Surrogate-model predictions

C(0001) (P63/mmc)/YbHg(110) (Pm-3m)
functional: ML-estimated r2SCAN+rVV10
work of separation per unit area: 1.01 J/m^2

Pnnm Pd2B(010) on R-3m KLaTe2(10-14)
functional: ML-estimated r2SCAN+rVV10
remark: this method failed a lab check: work of separation
work of separation per unit area: 1.37 J/m^2

Hf3Ge2(100) (P4/mbm)/Pt(111) (Fm-3m)
functional: ML-estimated r2SCAN+rVV10
work of separation per unit area: 5.21 J/m^2

HoRh(110) (Pm-3m)/SrIn2O4(001) (Pnma)
functional: ML-estimated r2SCAN+rVV10
remark: this method failed a lab check: work of separation
work of separation per unit area: 2.5 J/m^2

Fm-3m KI(100) on R-3m KYS2(0001)
functional: ML-estimated r2SCAN+rVV10
work of separation per unit area: 0.33 J/m^2

CoSi2(110) (Fm-3m)/Hf3Te2(001) (I4/mmm)
functional: ML-estimated r2SCAN+rVV10
work of separation per unit area: 0.78 J/m^2

Zr3Al3C5(0001) (P63/mmc)/YGe(010) (Cmcm)
functional: ML-estimated r2SCAN+rVV10
work of separation per unit area: 2.29 J/m^2

Hf5Si3(10-10) (P63/mcm)/CrB(111) (Cmcm)
functional: ML-estimated r2SCAN+rVV10
work of separation per unit area: 4.29 J/m^2

ErAs(100) (Fm-3m)/BaCl2(100) (Pnma)
functional: ML-estimated r2SCAN+rVV10
remark: this method failed a lab check: work of separation
work of separation per unit area: 0.58 J/m^2

SiC(110) (F-43m)/BiAlO3(11-20) (R3c)
functional: ML-estimated r2SCAN+rVV10
work of separation per unit area: 3.6 J/m^2

Fm-3m Au(111) on P63/mmc Al5C3N(0001)
functional: ML-estimated r2SCAN+rVV10
remark: this method failed a lab check: work of separation
work of separation per unit area: 1.17 J/m^2

Ag(111) (Fm-3m)/Ru(10-10) (P63/mmc)
functional: ML-estimated r2SCAN+rVV10
work of separation per unit area: 2.98 J/m^2

Ta5Si3(101) (I4/mcm)/K2HgO2(110) (I4/mmm)
functional: ML-estimated r2SCAN+rVV10
remark: this method failed a lab check: work of separation
work of separation per unit area: 2.68 J/m^2

VN(100) (Fm-3m)/Ni3B(010) (Pnma)
functional: ML-estimated r2SCAN+rVV10
work of separation per unit area: 3.06 J/m^2

V(110) on a B-terminated MgB2(0001) substrate
functional: ML-estimated r2SCAN+rVV10
remark: this method has passed no lab check, and failed one on pairs that react
interface separation energy: 6.99 J/m^2

KBr(100) (Fm-3m)/SrSb2O6(10-12) (P-31m)
functional: ML-estimated r2SCAN+rVV10
work of separation per unit area: 0.41 J/m^2